ML-r²SCAN gives TiTl4O4 in P-1 an average electron effective mass of 0.65 m_0. ML-r²SCAN predicts that a (11-20)-oriented surface of PdCoY3Se7 in P6_3 (from the bulk band edges) has an ionization potential of 4.65 eV. ML-r²SCAN predicts that RhBi17Dy6O36 in P1 has a shear modulus G of 28.4 GPa. an ML model of a dielectric-dependent hybrid with spin–orbit coupling gives the BaxCa1−xZrO3 (x = 0.5)–La0.5Bi0.5In0.5Y0.5O3 heterointerface on a (001) Ba0.5Pb0.5ZrO3 substrate (remark: this method failed a lab check) a conduction band lineup (second layer measured from the first layer) of -0.28 eV. ML-r²SCAN with HSE06 band edges predicts that manganese incorporated on the phosphorus sublattice (Mn_P) in P2O5 in Cc (at the allowed chemical potentials that minimize its formation energy) (remark: further charges may be stable) has a formation energy with the Fermi level at midgap of 1.48 eV. ML-r²SCAN predicts that a (101)-oriented surface of V2YGe2 in I4/mmm has an E_vac − EF of 3.72 eV. ML-r²SCAN+rVV10 gives amorphous Te-Sb-Ge (40 at.% Sb and 4 at.% Ge, balance Te) (remark: a learned potential made the glass) a formation energy of 0.02 eV per atom. ML-r²SCAN+rVV10 predicts that KHSO5·H2O in C2/c has a formation enthalpy of -1.47 eV per atom. ML-r²SCAN+rVV10 with HSE06 band edges gives the Ag3Sn (100)/cubic CdSe (110) interface (remark: this method failed a lab check) a ΦBn of 0.05 eV. ML-r²SCAN predicts that Pr3DyZn8Ir12 in I222 has an electron-phonon resistivity at 300 K of 50 uOhm cm. ML-r²SCAN with HSE06 band edges predicts that an interstitial hydrogen atom (H_i) in VScO4 in I4_1/a (at the allowed chemical potentials that minimize its formation energy) (remark: further charges may be stable) has a formation energy with the Fermi level at midgap of 0.28 eV. ML-r²SCAN+rVV10 on a learned potential's paths gives Li migration by the interstitial mechanism in LiThC11Se2F8 in P21/m (charge: 1, path: the easiest) a diffusion energy barrier of 0.48 eV. ML-r²SCAN predicts that Mn2WB4 in Immm has a free-carrier plasma frequency of 4.80 eV. ML-r²SCAN gives Ti4Zr4SiB2N2 in C2/m a B0 of 167 GPa. ML-HSE gives MgZnAs8 in P21 an estimated electronic band gap of 1.13 eV. ML-r²SCAN+rVV10 and PBEsol+U predicts that C15H12S4 in P2_12_12 has a static dielectric constant κ of 4.17. ML-r²SCAN gives amorphous yttrium aluminum silicon strontium oxide (Y0.55Al0.26Si0.12Sr0.07O1.525) (remark: a learned potential made the glass) a formation energy of -3.47 eV per atom. ML-r²SCAN predicts that Al4Ir4FeMn in R-3m has a formation enthalpy of -0.81 eV per atom. ML-r²SCAN+rVV10 predicts that Bi8Pd3Sc14 in P4/mnc has a formation enthalpy of -0.78 eV per atom. ML-r²SCAN+U gives MgMoO4 in C2/m an estimated electronic band gap of 4.18 eV. ML-HSE06 with spin–orbit coupling gives the CdS–In0.4375Al0.4375Ga0.125As0.3125P0.6875 heterointerface on a (001) InP substrate (remark: this method failed a lab check) a valence band lineup (first layer measured from the second layer) of -1.02 eV. ML-r²SCAN+rVV10 with HSE06 band edges predicts that a film of In (101) on GeO2 (110) (rutile type) has a ΦBn of 0.42 eV. ML-r²SCAN gives Nd2KHSe2O10 in C2/c an average electron effective mass of 0.66 m_0. ML-r²SCAN predicts that IrAgCaP2 in I-4m2 has a formation enthalpy of -0.63 eV per atom.